Estimated by a model fitted to DFT

Crystal & Method & Remark & Work of separation [J m-2] \\
\hline
R-3m Sr$_{3}$V$_{2}$O$_{8}$(0001) with a Fm-3m Rh(111) overlayer & ML-estimated r2SCAN+rVV10 & this method failed a lab check: work of separation & 0.78 \\
P4/mmm CoPt(101) on P4/mmm MnAl(001) & ML-estimated r2SCAN+rVV10 & - & 4.32 \\
P63/mmc Ru(10-11) on Fm-3m Rb2S(111) & ML-estimated r2SCAN+rVV10 & this method failed a lab check: work of separation & 0.99 \\
P4132 Nb3Al2C(110) on P213 PdGa(110) & ML-estimated r2SCAN+rVV10 & - & 3.5 \\
Pmmn CuTe(001) on Pm-3m FeNi3(100) & ML-estimated r2SCAN+rVV10 & - & 1.74 \\
Pnnm OsP$_{2}$(010) with an I4/mmm TaNi$_{2}$(110) overlayer & ML-estimated r2SCAN+rVV10 & this method failed a lab check: work of separation & 3.8 \\
I4$_{1}$md TaAs(103) with a Cmcm YSi(111) overlayer & ML-estimated r2SCAN+rVV10 & - & 1.99 \\
P63mc MoN(10-10) on Fm-3m KH(100) & ML-estimated r2SCAN+rVV10 & this method failed a lab check: work of separation & 1.01 \\
I4/mcm TiSb2(101) on Fm-3m Cu(100) & ML-estimated r2SCAN+rVV10 & - & 2.23 \\
P-43m Cu$_{3}$TaS$_{4}$(110) with a Fm-3m Na$_{2}$Se(110) overlayer & ML-estimated r2SCAN+rVV10 & - & 0.67 \\
I4/mmm K$_{2}$UO$_{4}$(001) with an I4$_{1}$/amd Mo$_{2}$N(001) overlayer & ML-estimated r2SCAN+rVV10 & this method failed a lab check: work of separation & 0.96 \\
R-3m RbErS$_{2}$(10-14) with an I4/mmm La$_{2}$O$_{2}$Te(103) overlayer & ML-estimated r2SCAN+rVV10 & - & 1.03 \\
P-3m1 MgI$_{2}$(0001) with a Fm-3m Na$_{2}$Se(111) overlayer & ML-estimated r2SCAN+rVV10 & - & 0.18 \\
Pm-3m Sr$_{3}$BiN(100) with a C2/c Pd$_{5}$B$_{2}$(100) overlayer & ML-estimated r2SCAN+rVV10 & this method failed a lab check: work of separation & 1.74 \\
P4$_{2}$/mnm GeO$_{2}$(100) with a P6$_{3}$/mcm Y$_{5}$Ge$_{3}$(10-10) overlayer & ML-estimated r2SCAN+rVV10 & this method failed a lab check: work of separation & 3.11 \\
Fm-3m KCl(100) with a P6$_{3}$/mcm Y$_{5}$Si$_{3}$(10-10) overlayer & ML-estimated r2SCAN+rVV10 & this method failed a lab check: work of separation & 0.57 \\
Pm-3m Ti3AlC(110) on F-43m LiZnN(110) & ML-estimated r2SCAN+rVV10 & this method failed a lab check: work of separation & 3.42 \\
Fm-3m Al(111) with a R32 Ni$_{3}$Se$_{2}$(10-11) overlayer & ML-estimated r2SCAN+rVV10 & - & 1.46 \\
P6$_{3}$/mmc Ru(0001) with a Pbam Ru$_{5}$Si$_{3}$(100) overlayer & ML-estimated r2SCAN+rVV10 & - & 4.88 \\
Pm-3m TiRu(100) on Pa-3 RuTe2(110) & ML-estimated r2SCAN+rVV10 & this method failed a lab check: work of separation & 3.39 \\
Fm-3m Ag(100) with a Fm-3m NdSb(100) overlayer & ML-estimated r2SCAN+rVV10 & - & 1.32 \\
Fm-3m K$_{2}$SnCl$_{6}$(111) with a Fm-3m Ag(110) overlayer & ML-estimated r2SCAN+rVV10 & this method failed a lab check: work of separation & 0.53 \\
Pm-3m HoHg(100) with an Im-3m K(100) overlayer & ML-estimated r2SCAN+rVV10 & - & 0.99 \\
TiSi$_{2}$(001) (C54 structure)/Au(111) interface & ML-estimated r2SCAN+rVV10 & this method has passed no lab check, and failed one on pairs that react & 2.44 \\